Compound; Space group; Theory; Result
BaCoSb2O8; R-3; ML-r²SCAN+U; effective mass of holes 5.0 mₑ
Ta3FeCo2O12; R3m; ML-r²SCAN+U; ΔHf -2.35 eV per atom